Predictions of a model fitted to DFT for known or invented materials:

[ML-r2SCAN+rVV10 with HSE06 band edges] 1L-SnS supported on VN(100) (remark: this method failed a lab check): electron barrier = 0.60 eV
[ML-r2SCAN+rVV10 with HSE06 band edges] 1L-ZrNCl supported on PtTe (remark: this method failed a lab check): electron barrier = 0.29 eV
[ML-r2SCAN+rVV10 with HSE06 band edges] 1L-ZrS₃ supported on Pd(100) (remark: this method failed a lab check): electron barrier = 0.46 eV
[ML-r2SCAN+rVV10 with HSE06 band edges] monolayer WSSe (S side down) on Au(110) (remark: this method failed a lab check): electron barrier = 0.48 eV
[ML-r2SCAN+rVV10 with HSE06 band edges] 1L-GaS supported on Ru(101̄1) (remark: this method failed a lab check): electron barrier = 0.87 eV
[ML-r2SCAN+rVV10 with HSE06 band edges] 1L-TiS₃ supported on NiSi₂(110) (remark: this method failed a lab check): electron barrier = 0.23 eV
[ML-r2SCAN+rVV10 with HSE06 band edges] 1L-ZrS₂ supported on Mo(111) (remark: this method failed a lab check): electron barrier = 0.53 eV
[ML-r2SCAN+rVV10 with HSE06 band edges] monolayer WSe2 on WSi2(110) (remark: this method failed a lab check): electron barrier = 0.63 eV
[ML-r2SCAN+rVV10 with HSE06 band edges] 1L-InSe supported on ZrSiS (remark: this method failed a lab check): electron barrier = 0.72 eV
[ML-r2SCAN+rVV10 with HSE06 band edges] 1L-HfSe₂ supported on TiTe₂ (remark: this method failed a lab check): electron barrier = 0.31 eV
[ML-r2SCAN+rVV10 with HSE06 band edges] 1L-GeS supported on PdBi₂ (remark: this method failed a lab check): electron barrier = 0.83 eV
[ML-r2SCAN+rVV10 with HSE06 band edges] 1L-PbI₂ supported on ZrSiS (remark: this method failed a lab check): electron barrier = 0.59 eV
[ML-r2SCAN+rVV10 with HSE06 band edges] 1L-BiOBr supported on Ta₂Se (remark: this method failed a lab check): electron barrier = -0.41 eV
[ML-r2SCAN+rVV10 with HSE06 band edges] 1L-WSSe (Se side down) supported on Ir(111) (remark: this method failed a lab check): electron barrier = 1.15 eV
[ML-r2SCAN+rVV10 with HSE06 band edges] 1L-Sb₂Te₃ supported on Y(101̄0) (remark: this method failed a lab check): electron barrier = 0.02 eV
[ML-r2SCAN+rVV10 with HSE06 band edges] 1L-WSi₂N₄ supported on HfN(100) (remark: this method failed a lab check): electron barrier = -0.02 eV
[ML-r2SCAN+rVV10 with HSE06 band edges] monolayer PbI2 on NbN(100) (remark: this method failed a lab check): electron barrier = 0.09 eV
[ML-r2SCAN+rVV10 with HSE06 band edges] 1L-GaSe supported on Td-WTe₂ (remark: this method failed a lab check): electron barrier = 1.26 eV
[ML-r2SCAN+rVV10 with HSE06 band edges] 1L-HfSe₂ supported on IrO₂(110) (remark: this method failed a lab check): electron barrier = 0.87 eV
[ML-r2SCAN+rVV10 with HSE06 band edges] monolayer SnSe2 on PtTe (remark: this method failed a lab check): electron barrier = 0.17 eV
[ML-r2SCAN+rVV10 with HSE06 band edges] 1L-PtS₂ supported on Au(100) (remark: this method failed a lab check): electron barrier = 0.91 eV
[ML-r2SCAN+rVV10 with HSE06 band edges] monolayer HfSe2 on TaSe2 (remark: this method failed a lab check): electron barrier = 0.77 eV
[ML-r2SCAN+rVV10 with HSE06 band edges] monolayer ZrNCl on Cu(110) (remark: this method failed a lab check): electron barrier = 0.05 eV
[ML-r2SCAN+rVV10 with HSE06 band edges] 1L-Bi₂Se₃ supported on WSi₂(110) (remark: this method failed a lab check): electron barrier = -0.74 eV
[ML-r2SCAN+rVV10 with HSE06 band edges] 1L-α-In₂Se₃ (tetrahedral In down) supported on NbS₂ (remark: this method failed a lab check): electron barrier = 1.38 eV
[ML-r2SCAN+rVV10 with HSE06 band edges] 1L-ZrSe₂ supported on Bi(011̄2) (remark: this method failed a lab check): electron barrier = 0.24 eV
[ML-r2SCAN+rVV10 with HSE06 band edges] 1L-ZrSe₃ supported on PtTe (remark: this method failed a lab check): electron barrier = 0.42 eV
[ML-r2SCAN+rVV10 with HSE06 band edges] 1L-MoSSe (Se side down) supported on Rh(111) (remark: this method failed a lab check): electron barrier = 1.05 eV
[ML-r2SCAN+rVV10 with HSE06 band edges] 1L-SnS₂ supported on VN(100) (remark: this method failed a lab check): electron barrier = 0.14 eV
[ML-r2SCAN+rVV10 with HSE06 band edges] 1L-MoSSe (Se side down) supported on VS₂ (remark: this method failed a lab check): electron barrier = 1.66 eV
[ML-r2SCAN+rVV10 with HSE06 band edges] 1L-BiOI supported on Sn(101) (remark: this method failed a lab check): electron barrier = -0.37 eV
[ML-r2SCAN+rVV10 with HSE06 band edges] monolayer HfSe2 on Tl(0001) (remark: this method failed a lab check): electron barrier = 0.18 eV